{"compound": "Li(110) deposited on TiO2-terminated BaTiO3(001) (cubic perovskite structure)", "method": "ML-r²SCAN+rVV10 with HSE06 band edges", "n-type SBH [eV]": -0.2}
{"compound": "Ti(0001) deposited on Y2Si2O7(111) (thortveitite structure)", "method": "ML-r²SCAN+rVV10 with HSE06 band edges", "n-type SBH [eV]": 1.6}
{"compound": "Ru(0001) deposited on LaGaO3(010) (orthorhombic perovskite structure)", "method": "ML-r²SCAN+rVV10 with HSE06 band edges", "n-type SBH [eV]": 2.8}
{"compound": "Ti(0001) on Si3N4(10−10) (α-silicon nitride structure)", "method": "ML-r²SCAN+rVV10 with HSE06 band edges", "n-type SBH [eV]": 3.2}
{"compound": "Bi(0001) deposited on ZrO2(111) (baddeleyite structure)", "method": "ML-r²SCAN+rVV10 with HSE06 band edges", "n-type SBH [eV]": 1.4}
{"compound": "Ga(010) deposited on LiF(110) (rock salt structure)", "method": "ML-r²SCAN+rVV10 with HSE06 band edges", "n-type SBH [eV]": 6.0}
{"compound": "Cd(0001) deposited on BaO(110) (rock salt structure)", "method": "ML-r²SCAN+rVV10 with HSE06 band edges", "n-type SBH [eV]": 0.7}
{"compound": "Ir(001) deposited on SnO2-terminated BaSnO3(001) (cubic perovskite structure)", "method": "ML-r²SCAN+rVV10 with HSE06 band edges", "n-type SBH [eV]": 0.4}
{"compound": "Au(111) deposited on KCl(001) (rock salt structure)", "method": "ML-r²SCAN+rVV10 with HSE06 band edges", "n-type SBH [eV]": 3.8}
{"compound": "Sb(0001) deposited on Mg-terminated KMgF3(001) (cubic perovskite structure)", "method": "ML-r²SCAN+rVV10 with HSE06 band edges", "n-type SBH [eV]": 5.3}
{"compound": "Na(110) deposited on YTaO4(010) (M′-fergusonite structure)", "method": "ML-r²SCAN+rVV10 with HSE06 band edges", "n-type SBH [eV]": 0.5}
{"compound": "NiAl(110) deposited on CaTiO3(100) (orthorhombic perovskite structure)", "method": "ML-r²SCAN+rVV10 with HSE06 band edges", "n-type SBH [eV]": 0.1}